compound	space group	method	refractive index
Gd2YTa3O12	C2/c	ML-HSEsol, of the electrons alone, at long wavelengths	2.04